ML-r2SCAN+rVV10 gives amorphous Se79La21 oxide (remark: a learned potential made the glass) a density ρ of 4.55 g cm⁻³. ML-r2SCAN with HSE06 band edges predicts that Sm on Ag's site in Ag2O3 (Fdd2) (remark: further charges may be stable; 4f levels left out) has a charge-state transition level (0/+) referenced to the VBM of 0.94 eV. ML-r²SCAN gives a film of Hf2Pd on Si(111), with Se segregated at the interface an interfacial energy of 0.04 J m-2. ML-r2SCAN+rVV10 predicts that Sc12Ti3As5Se10 (I4/m) has an E_form of -1.71 eV atom⁻¹. ML-HSE06 + SOC predicts that Al0.5Ga0.5As0.75P0.25/GaAs on AlSb(001) (remark: this method failed a lab check) has a band offset CBM(second layer) − CBM(first layer) of -0.40 eV. ML-HSE predicts that substitutional molybdenum on the niobium site in K3NbSe4 (Pnma) (remark: further charges may be stable) has a charge-state transition level (-/0) referenced to the VBM of 2.10 eV. ML-r2SCAN+rVV10 with HSE06 band edges predicts that SiC(110) (F-43m) covered by ScNiSb(110) has a band offset VBM(film) − VBM(substrate) of 1.61 eV. ML-r²SCAN gives BaAg2Sb2 (P2_1/m) an E_form of -0.57 eV atom⁻¹.